Mn4VNiTe4S4 [C2/m] / ML-r2SCAN+rVV10 / lowest plasma frequency: 1.3 eV
Mo2CoSe4 [P-1], neutral vacant molybdenum site (Va_{Mo}) / ML-r2SCAN+rVV10 / change of the net moment by a vacancy: 0.01 μB